According to ML-HSE06 hybrid DFT, the Ca₂ZnSb₂(012) surface (space group Ibam, No. 72) (from the bulk band edges) has an ionization potential of 3.67 eV.
At the ML-r2SCAN+rVV10 level, Al₂GeSe₃ (space group P2₁, No. 4) shows an estimated energy gap of 1.22 eV.
According to ML-r2SCAN meta-GGA, the EuBr₂(101) surface (space group P4₂/mnm, No. 136) has an ionization potential of 3.66 eV.
At the ML-r2SCAN meta-GGA level, Ni₂P₂O₇ (space group P2₁/c, No. 14) shows a bulk modulus K of 132 GPa.
According to ML-HSE06 hybrid DFT, a Ge_Ca center in Ag₂CaGeSe₄ (space group I-4, No. 82) (remark: further charges may be stable) has a (+/0) level relative to the valence band maximum of 0.25 eV.
According to ML-r2SCAN with hybrid band edges, a-Mg₂Tm₂O₅ on a GaN substrate (remark: a learned potential made the glass; this method failed a lab check; 4f levels left out) has a CBO (insulator relative to the semiconductor) of 1.18 eV.
At the ML-r2SCAN meta-GGA level, NdY₄Te₂RhSe₆ (space group I4/mmm, No. 139) shows a plasma frequency of 2.53 eV.
At the ML-r2SCAN with HSE06's shift level, amorphous Hf₀.₈₈Ti₀.₀₆B₀.₀₆OxNy (N/(N+O) = 0.47) (remark: a learned potential made the glass; this method failed a lab check) shows an estimated optical band gap (Tauc) of 3.17 eV.